Estimated by a model fitted to DFT

crystal; method; remark; ideal work of separation [J m-2]
cubic Mo3Ga(110)/α-GaGeTe(0001) interface; ML-r2SCAN+rVV10; this method failed a lab check: work of separation; 1.6
bcc Nb(110)/tetragonal Ni2B(101) interface; ML-r2SCAN+rVV10; -; 4.6
hexagonal Zr5Al3C(10-11)/cubic La(111) interface; ML-r2SCAN+rVV10; -; 2.5
I4/mmm Y2BiO2(001) on I4/mmm Ba2HfS4(101); ML-r2SCAN+rVV10; this method failed a lab check: work of separation; 1.5
C15 MgCu2(110)/cubic MgTe2(110) interface; ML-r2SCAN+rVV10; this method failed a lab check: work of separation; 1.9
trigonal Sc2C(0001)/MAX-phase Zr2InN(0001) interface; ML-r2SCAN+rVV10; -; 3.4
Au(001)/scheelite-type LiYF4(101); ML-r2SCAN+rVV10; this method failed a lab check: a work of adhesion's change between two substrates; 0.4
fcc Cu(110)/orthorhombic ScAlO3(001) interface; ML-r2SCAN+rVV10; this method failed a lab check: work of separation; 1.3
trigonal CaMg2N2(10-11)/tetragonal TlInTe2(110) interface; ML-r2SCAN+rVV10; -; 0.6
TaN(11-20) (P-62m)/antiperovskite Ti3InN(100) interface; ML-r2SCAN+rVV10; -; 4.6
Na(110)/rock salt-type ZrN(110); ML-r2SCAN+rVV10; this method has passed no lab check, and failed one on pairs that react; 1.2
trigonal TiSe2(0001)/tetragonal LaCuOSe(101) interface; ML-r2SCAN+rVV10; this method failed a lab check: work of separation; 0.6
Fd-3m Si(110) on Pnma NdRhO3(100); ML-r2SCAN+rVV10; -; 3.2
cubic CoAl(110)/cubic BaF2(110) interface; ML-r2SCAN+rVV10; this method failed a lab check: work of separation; 0.4
cubic SrTl(110)/rhombohedral Bi(01-12) interface; ML-r2SCAN+rVV10; -; 1.2
hexagonal Sr(10-11)/tetragonal Hf2Si(101) interface; ML-r2SCAN+rVV10; -; 1.5